Surrogate-model predictions

compound, theory, work of separation [J/m²]
Pm-3m TaIr3(100) on Pnma SrRuO3(010), ML-r2SCAN+rVV10, 5.06
Ru (0001) [P63/mmc] grown on NbSe2 (0001) [P63/mmc], ML-r2SCAN+rVV10, 1.9